Estimates, from a fitted model

# ML-estimated band gap [eV]; ML-estimated thermal conductivity [W/(m K)]; ML-estimated maximum zone-centre phonon frequency [cm⁻¹]
Cd0.8Ba5Zn0.2Se15Ga6: 2.55 0.66 300
cesium silver sulfide (CsAg5S3): 1.26 0.23 290
potassium tin silver sulfide (KSnAgS3): 2.21 0.57 360
Cr0.015Te0.6Pb0.985Se0.4: 0.24 1.3 46
gold(III) iodide (AuI3) (R-3): 0.95 0.67 180
barium zinc strontium telluride (BaZn0.15Sr1.85Te3): 2.93 1.6 150
LaCd3In3Sb3P3: 0.46 1.6 290
Li6O15S6Si6Y4: 5.14 3.0 940
cesium yttrium oxide (CsYO2): 4.78 2.4 470
Cd0.1Mn4.9O8: 1.58 3.4 710
Hg8.007Ge2.043Bi7.949Se23.52S0.48: 0.95 0.35 260
SnTe0.9Se1.1: 0.65 1.7 220
Ba4Ga6H4PtO16: 3.14 1.7 1800
MnCo2SeO6: 2.32 2.6 860
Lu0.24Ho0.76VO4: 3.69 6.6 900
ZnMo6S8: 0.70 2.7 440
Tl2Fe4Se9: 0.60 2.1 280
Fe2BP3S12: 2.17 2.9 770
BiAsS4: 1.49 1.1 470
barium samarium nickel sulfide (BaSm2NiS5): 1.29 1.1 370
K4Sc2W2Se10S: 1.60 0.9 420
TaHS2O7: 4.46 2.4 2000
K2Gd2Sb2Te9: 0.62 0.67 190
PrMgSbO: 1.53 3.2 400
iron silver iodide (FeAgI4): 2.71 0.65 190
Sr2CaAlN3: 2.45 1.9 700
strontium titanium copper oxide (Sr0.98Ti0.95Cu0.02O3): 3.17 9 590
Gd0.1Tb0.9TeI: 1.77 0.9 180
Nd3Ga2O30Br9: 5.05 1.2 880
InAs0.988Sb0.012: 0.37 16 220
potassium niobium vanadium sulfide (K6Nb1.67V2.33S22): 1.62 1.1 550
NaFe0.05Sc0.95Se2O6: 3.82 2.2 870